A fitted model's guesses for real and hypothetical materials (not calculations):

- Sr2CaBe14In14Te38 in C2, #5: ML-DD-r2SCANH with spin-orbit coupling predicted band gap 1.92 eV